## cubic Ir(111)/orthorhombic Y$_3$Ge$_4$(001) stack, lattice match 2
ML-r²SCAN+rVV10 results
remark: this method failed a lab check
work per unit area to separate the interface into two free surfaces: 3.9 J/m2

## amorphous Y$_{0.66}$Zr$_{0.34}$O$_{1.67}$
ML-r²SCAN+rVV10 results
remark: a learned potential made the glass
E-modulus: 122 GPa

## Ag2Te4TiZn in I-4, Zn vacancy (V_{Zn}), at the allowed chemical potentials that minimize its formation energy
ML-r²SCAN+rVV10 with HSE06 band edges results
remark: further charges may be stable
defect formation energy at mid-gap: 0.5 eV

## (01-15) Sr$_2$RhAl$_2$ surface in R-3m
ML-r²SCAN results
surface energy per unit area: 0.7 J/m2

## Ge$_{0.5}$Sn$_{0.5}$–Ge$_{0.6875}$Si$_{0.3125}$ heterointerface on a (001) Si$_{0.75}$Ge$_{0.25}$ substrate
ML-HSE06 + spin-orbit coupling results
remark: this method failed a lab check
band offset CBM(second layer) − CBM(first layer): 0.1 eV

## Sr$_3$Al$_2$As$_4$ in C2/c, interstitial Al (Al$_{\mathrm{i}}$)
ML-HSE06 results
remark: further charges may be stable
(0/-) charge transition level above the VBM: 1.5 eV

## amorphous Zr42Hf39Ti10Al9 oxide
ML-r²SCAN results
remark: a learned potential made the glass
static relative permittivity ε$_r$: 21

## (010) TbZr$_6$Se$_{13}$ surface in Cmcm
ML-rev-vdW-DF2 results
surface energy per unit area: 0.3 J/m2

## Sr$_4$Si$_2$O$_7$Br$_2$ in P2$_1$/c
ML-HSE06 results
predicted E$_{gap}$: 5.9 eV

## pyrochlore Lu$_2$Sn$_2$O$_7$(110)/tetragonal BaTiO$_3$(100) stack, lattice match 2
ML-r²SCAN+rVV10 results
remark: this method failed a lab check
work per unit area to separate the interface into two free surfaces: 1.5 J/m2

## Hf2O3(TeO3) in P21/c, (100) surface, from the bulk band edges
ML-HSE06 results
ionization potential: 6.6 eV

## UIn2Cl6 in R-3, no. 148
ML-HSE06 results
predicted E$_{gap}$: 2.9 eV

## Zr3Zn2Ge3 in Cmcm
ML-r²SCAN results
shear elastic modulus: 70 GPa

## amorphous Zn73Hf14Ga13 oxide
ML-r²SCAN+rVV10 results
remark: a learned potential made the glass
per-atom formation energy: -2.0 eV/atom

## minrecordite (CaZn(CO$_3$)$_2$)
ML-r²SCAN+rVV10 results
predicted E$_{gap}$: 4.8 eV

## Sr$_2$ZnO$_3$ in Pnma, Al-for-Zn substitution (AlZn), in the growth that favours it most
ML-r²SCAN with HSE06 band edges results
remark: further charges may be stable
defect formation energy at mid-gap: -0.3 eV

## Y2AgAl in Pmma
ML-r²SCAN results
bulk resistivity at room temperature: 50 μΩ cm

## In3TaS2 in R3m, (11-23) surface
ML-r²SCAN+rVV10 results
surface energy per unit area: 0.6 J/m2

## a-SiO$_2$/a-HfO$_2$ interface with Nb–Ho oxide interlayer (cation ratio 50:50)
ML-r²SCAN results
remark: a learned potential made the glass; this method failed a lab check; the HfO2 is largely crystalline
change in threshold voltage: -0.14 V

## a-SiO$_2$/a-HfO$_2$ interface with Ac–Ce oxide interlayer (cation ratio 50:50)
ML-r²SCAN results
remark: a learned potential made the glass; this method failed a lab check; the HfO2 is largely crystalline
change in threshold voltage: -0.54 V

## YAu/AlGaN$_2$(0001) Schottky junction
ML-r²SCAN with HSE06 band edges results
remark: this method failed a lab check
n-type Schottky barrier: 1.6 eV

## amorphous La$_{0.56}$Bi$_{0.31}$Te$_{0.13}$O$_{1.565}$
ML-r²SCAN results
remark: a learned potential made the glass
static relative permittivity ε$_r$: 22

## amorphous Zn$_{0.08}$Ge$_{0.15}$As$_{0.09}$Se$_{0.68}$
ML-r²SCAN results
remark: a learned potential made the glass
static relative permittivity ε$_r$: 9

## monolayer phosphorene contacted by Ti(10-11)
ML-r²SCAN+rVV10 with HSE06 band edges results
remark: this method failed a lab check
n-type Schottky barrier: 0.9 eV